Surrogate-model predictions

{"formula": "HfO2(210) [Pca2_1] with a hexagonal Ti5Si3(10-10) overlayer", "xc": "ML-estimated r2SCAN+rVV10", "remark": "this method failed a lab check: work of separation", "work of separation [J/m²]": 2.32}
{"formula": "Pnma NdRhO3(001) on P21/c Ba2Bi2O5(100)", "xc": "ML-estimated r2SCAN+rVV10", "work of separation [J/m²]": 1.29}
{"formula": "Pm-3m YPt3(110) on R-3m LaSb5O12(10-14)", "xc": "ML-estimated r2SCAN+rVV10", "remark": "this method failed a lab check: work of separation", "work of separation [J/m²]": 2.43}
{"formula": "orthorhombic CrB(111) with a cubic Co2FeAl(110) overlayer", "xc": "ML-estimated r2SCAN+rVV10", "work of separation [J/m²]": 4.29}
{"formula": "P63/mmc Zr3Al3C5(0001) on Fm-3m Pt(100)", "xc": "ML-estimated r2SCAN+rVV10", "work of separation [J/m²]": 4.95}
{"formula": "tetragonal BaS3(100) with a rhombohedral TlBiS2(0001) overlayer", "xc": "ML-estimated r2SCAN+rVV10", "work of separation [J/m²]": 0.44}
{"formula": "hexagonal Ru(0001) with a tetragonal MnPd(110) overlayer", "xc": "ML-estimated r2SCAN+rVV10", "work of separation [J/m²]": 4.01}
{"formula": "P4/mcc TaTe4(100) on Pm-3m FeRh(100)", "xc": "ML-estimated r2SCAN+rVV10", "work of separation [J/m²]": 2.11}
{"formula": "hexagonal WS2(0001) with an orthorhombic AlInN2(010) [wurtzite (10-10)] overlayer", "xc": "ML-estimated r2SCAN+rVV10", "work of separation [J/m²]": 0.65}
{"formula": "cubic Na2Se(111) with a rhombohedral Ba3P2O8(0001) overlayer", "xc": "ML-estimated r2SCAN+rVV10", "work of separation [J/m²]": 0.43}
{"formula": "cubic Na2S(110) with a hexagonal CdS(11-20) overlayer", "xc": "ML-estimated r2SCAN+rVV10", "work of separation [J/m²]": 0.52}
{"formula": "trigonal SrMg2Bi2(0001) with a monoclinic CuAl(10-1) overlayer", "xc": "ML-estimated r2SCAN+rVV10", "remark": "this method failed a lab check: work of separation", "work of separation [J/m²]": 1.52}
{"formula": "cubic ThSe(100) with a tetragonal V3B2(100) overlayer", "xc": "ML-estimated r2SCAN+rVV10", "work of separation [J/m²]": 2.98}
{"formula": "tetragonal AlInAs2(100) [zincblende (110)] with an orthorhombic YGe3(010) overlayer", "xc": "ML-estimated r2SCAN+rVV10", "remark": "this method failed a lab check: work of separation", "work of separation [J/m²]": 1.48}
{"formula": "tetragonal Zr2Ni(101) with a tetragonal MoO2(100) overlayer", "xc": "ML-estimated r2SCAN+rVV10", "work of separation [J/m²]": 3.57}
{"formula": "orthorhombic LiC(011) with a cubic MgAu(100) overlayer", "xc": "ML-estimated r2SCAN+rVV10", "remark": "this method failed a lab check: work of separation", "work of separation [J/m²]": 1.08}
{"formula": "cubic Ti3AlN(110) with a hexagonal Zr5Si3(10-10) overlayer", "xc": "ML-estimated r2SCAN+rVV10", "work of separation [J/m²]": 4.15}
{"formula": "Im-3m Nb(100) on I41/amd Sn(110)", "xc": "ML-estimated r2SCAN+rVV10", "work of separation [J/m²]": 3.02}
{"formula": "tetragonal Sn(100) with a hexagonal WC(10-11) overlayer", "xc": "ML-estimated r2SCAN+rVV10", "work of separation [J/m²]": 2.63}
{"formula": "cubic HoMg(100) with a cubic Nb3Au(110) overlayer", "xc": "ML-estimated r2SCAN+rVV10", "work of separation [J/m²]": 3.31}
{"formula": "Fm-3m Al(110) on Pm-3m SrTiO3(100)", "xc": "ML-estimated r2SCAN+rVV10", "remark": "this method failed a lab check: work of separation", "work of separation [J/m²]": 1.61}
{"formula": "Pm-3m SrTl(100) on P63mc BeO(11-20)", "xc": "ML-estimated r2SCAN+rVV10", "remark": "this method failed a lab check: work of separation", "work of separation [J/m²]": 0.7}
{"formula": "cubic InAs(111)A with a hexagonal Ti2GaN(0001) overlayer", "xc": "ML-estimated r2SCAN+rVV10", "remark": "this method failed a lab check: work of separation", "work of separation [J/m²]": 3.25}
{"formula": "rhombohedral NaNO3(0001) with a trigonal PtSe2(0001) overlayer", "xc": "ML-estimated r2SCAN+rVV10", "remark": "this method failed a lab check: work of separation", "work of separation [J/m²]": 0.19}